Estimated by a model fitted to DFT

| Compound | Method | Remark | Interfacial work of separation [J/m^2] |
|---|---|---|---|
| Ru (10$\bar{1}$0) grown on BaI$_2$ (001) | estimated r2SCAN+rVV10 | this method failed a lab check: work of separation | 1.17 |
| MoSi$_2$ (001) grown on ZnO (10$\bar{1}$0) | estimated r2SCAN+rVV10 | this method failed a lab check: work of separation | 2.28 |
| LaH$_2$ (111) grown on AlAs (111)A | estimated r2SCAN+rVV10 | this method failed a lab check: work of separation | 1.73 |
| RuO$_2$ (100) grown on Nb$_3$B$_2$ (110) | estimated r2SCAN+rVV10 | - | 5.28 |
| YPt$_3$ (110) grown on Ti$_3$AlC (100) | estimated r2SCAN+rVV10 | - | 5.09 |
| Fm-3m Au(111) on I4/mcm Hf2Ge(112) | estimated r2SCAN+rVV10 | - | 3.62 |
| tetragonal YSi$_2$ (001) grown on Mn$_3$Ga (001) | estimated r2SCAN+rVV10 | - | 3.77 |
| Fd-3m YNi2(111) on P-3m1 SrMg2As2(10-11) | estimated r2SCAN+rVV10 | this method failed a lab check: work of separation | 1.83 |
| TaGe$_2$ (10$\bar{1}$0) grown on PtTe (0001) | estimated r2SCAN+rVV10 | - | 1.41 |
| GaP (100) grown on Lu$_2$Si$_2$O$_7$ (110) | estimated r2SCAN+rVV10 | - | 1.01 |
| P63/mmc GaS(0001) on R-3m LaCuO2(11-20) | estimated r2SCAN+rVV10 | - | 0.34 |
| P4/mmm CuAu(101) on Fm-3m Cu(111) | estimated r2SCAN+rVV10 | - | 3.1 |
| P63/mmc PtSn(10-11) on C2/m Ga2O3(100) | estimated r2SCAN+rVV10 | this method failed a lab check: work of separation | 0.83 |
| P-3m1 CaZn2P2(0001) on R-3m Bi2Te3(0001) | estimated r2SCAN+rVV10 | - | 0.39 |
| Pm-3n Nb3Au(110) on Pm-3m Sr3BiN(110) | estimated r2SCAN+rVV10 | this method failed a lab check: work of separation | 2.53 |
| Pm-3m PrHg(110) on Cmcm CaTi2O4(001) | estimated r2SCAN+rVV10 | - | 1.65 |
| LaYO$_3$ (110) grown on K$_3$As (0001) | estimated r2SCAN+rVV10 | - | 1.11 |
| YSi (010)–Ag (111) interface | estimated r2SCAN+rVV10 | this method has passed no lab check, and failed one on pairs that react | 1.82 |
| MgB$_2$ (0001) grown on CaWO$_4$ (101) | estimated r2SCAN+rVV10 | this method failed a lab check: work of separation | 0.83 |
| V$_3$B$_4$ (001) grown on CuSe$_2$ (101) | estimated r2SCAN+rVV10 | - | 3.92 |
| P63/mmc Sm(0001) on P63/mmc Al5C3N(0001) | estimated r2SCAN+rVV10 | this method failed a lab check: work of separation | 1.66 |
| TiAl-ended Ti$_3$AlN (111)–RuAl (110) interface | estimated r2SCAN+rVV10 | this method has passed no lab check, and failed one on pairs that react | 4.85 |
| Nb (110) grown on RbSmSe$_2$ (10$\bar{1}$4) | estimated r2SCAN+rVV10 | this method failed a lab check: work of separation | 1.42 |
| F-43m GaSb(110) on Pm-3m RbCaF3(110) | estimated r2SCAN+rVV10 | - | 0.74 |